{"compound": "GeCd4S5", "space_group": "P3m1", "method": "ML-r2SCAN meta-GGA", "max. piezo charge constant d (shear mode) [pC/N]": 19.9}
{"compound": "CaSrMnAs", "space_group": "F-43m", "method": "ML-r2SCAN+rVV10 and r2SCAN", "max. piezo charge constant d (shear mode) [pC/N]": 12.3}
{"compound": "potassium nickel(IV) periodate", "space_group": "P312", "method": "ML-r2SCAN meta-GGA", "max. piezo charge constant d (shear mode) [pC/N]": 6.4}
{"compound": "Y2MnS4", "space_group": "Cmc21", "method": "ML-r2SCAN meta-GGA", "max. piezo charge constant d (shear mode) [pC/N]": 12.6}